{"formula": "Cu6Pd(02-21)", "sg": "R-3m", "xc": "an ML model of the study of adsorption in HSE06 (starting from r2SCAN's structures)", "adsorption energy of CO by HSE06 [eV]": -1.21}